# Output of a DFT surrogate for real and hypothetical materials (not first-principles results)

formula	symmetry	method	remark	result
amorphous HfYON (34.9 at.% Hf, 5.7 at.% Y, 21.4 at.% O and 38 at.% N)	-	ML-r²SCAN with HSE06's shift	a learned potential made the glass; this method failed a lab check	index of refraction at 633 nm 2.547
Pb2HgO2I2	C2/m	ML-DD-r²SCANH with spin-orbit coupling	-	DD-r²SCANH E_g(min. direct) − E_g(fundamental) 0.217 eV
NiSbO(PO4)	P2/m	ML-r²SCAN	-	V/N 12.4 Å^3/atom
Ca2Mn3NiO6	Pnnm	ML-r²SCAN+U shifted to the HSE06 gap	-	static index of refraction (electronic only) 2.04